Li2 O6 Si1 U1 / ML-estimated volume per atom / 12.16 Å^3